{"compound": "a-In2O3 on 3C-SiC", "method": "ML-r²SCAN with hybrid band edges", "remark": "a learned potential made the glass; this method failed a lab check", "electron injection barrier [eV]": -1.42}
{"compound": "a-La0.7Er0.3O1.5 on 4H-SiC", "method": "ML-r²SCAN with hybrid band edges", "remark": "a learned potential made the glass; this method failed a lab check; 4f levels left out", "electron injection barrier [eV]": 0.01}
{"compound": "KLaTe2(10-14) on an InGaAs2(001) [zincblende (100)] substrate", "method": "ML-r²SCAN+rVV10", "remark": "this method failed a lab check", "interface separation energy [J m-2]": 0.72}
{"compound": "tetragonal NbKCs2Te4", "space_group": "I-42m", "method": "ML-HSE", "estimated E_gap [eV]": 1.76}